Approximate values from a learned model for possibly hypothetical materials:

Re2Ba8O [C2/m] was studied in ML-r2SCAN+rVV10, where its density equals 4.80 g/cm³. La2CaGeN [P4/mmm] was studied in ML-r2SCAN, where its density equals 5.56 g/cm³. Y5ZnSe4 [I4/m] was studied in ML-r2SCAN, where its density equals 5.65 g/cm³. Pb4SnInCeS8 [R-3c] was studied in ML-r2SCAN+rVV10, where its density equals 6.44 g/cm³. Zr7ScMg8As16 [P-42m] was studied in ML-r2SCAN, where its density equals 5.16 g/cm³. Within ML-r2SCAN+U, Cr2CaO5 [C2/c] is found to have a density of 4.16 g/cm³. Within ML-r2SCAN+U, NbCrCa2O6 [Fm-3m] is found to have a density of 4.60 g/cm³. Cs2Si3Ge7O21 [R3c] was studied in ML-r2SCANh, where its density equals 4.29 g/cm³. Within ML-r2SCAN, In4Sb3S [Cmmm] is found to have a density of 6.53 g/cm³. Ni2Zr6C [P2_1/c] was studied in ML-r2SCAN, where its density equals 6.74 g/cm³. Within ML-r2SCAN, Pd3FeCa2Si4 [P-4m2] is found to have a density of 5.51 g/cm³. Within ML-r2SCAN, HgCd3SO3 [Pc] is found to have a density of 7.03 g/cm³. Pt4Cu4Sb [I4/mmm] was studied in ML-r2SCAN, where its density equals 14.9 g/cm³. Within ML-r2SCAN, Cu3Ag2Sr [I-42d] is found to have a density of 7.47 g/cm³. Fe6Zn18Al4Sc3Hf6 [P1] was studied in ML-r2SCAN, where its density equals 8.22 g/cm³. Within ML-r2SCAN, FrRb3I4 [Cmmm] is found to have a density of 3.84 g/cm³. Zn2Cl5 [P2_1/m] was studied in ML-r2SCAN+U, where its density equals 2.77 g/cm³. Within ML-r2SCAN, CaLa2SrO5 [P4/mbm] is found to have a density of 5.59 g/cm³. Fe3GeTe5 [P2/m] was studied in ML-r2SCAN, where its density equals 6.54 g/cm³. Zn6Ti2Y [P6/mmm] was studied in ML-r2SCAN, where its density equals 6.43 g/cm³. Within ML-r2SCAN+rVV10, GaZr3O [Cmcm] is found to have a density of 7.04 g/cm³. Within ML-r2SCAN+rVV10, Cd4SiSe6 [Cc] is found to have a density of 5.44 g/cm³. CeAgGa [P63/mmc] was studied in ML-r2SCAN, where its density equals 7.72 g/cm³. Within ML-r2SCAN+rVV10, FrMg4Sb3 [P4/mmm] is found to have a density of 4.32 g/cm³.